Predictions of a model fitted to DFT for possibly hypothetical materials (not first-principles results)

Mg3MoSe6 (space group R3) / ML-HSE06 with spin-orbit coupling where it matters, over all directions / mean electron effective mass: 0.73 m_e
Ca3MoO5 (space group P1) / ML-r2SCAN / mean electron effective mass: 6.7 m_e
LiSiS2 (space group P2/c, no. 13) / ML-r²SCAN+rVV10 / mean electron effective mass: 0.61 m_e
Ba3Sn2 (space group P43212) / ML-r2SCAN / mean electron effective mass: 1.19 m_e
Ni13H15FO4S (space group P21, no. 4) / ML-r²SCAN+rVV10 / mean electron effective mass: 3.6 m_e
MoMgF8 (space group Cc, no. 9) / ML-r²SCAN+rVV10 / mean electron effective mass: 15.3 m_e
Ba2LaUO6 (space group R-3) / ML-r2SCAN / mean electron effective mass: 2.39 m_e
HoMo2DyO9 (space group C2/c, no. 15) / ML-r2SCAN / mean electron effective mass: 3.3 m_e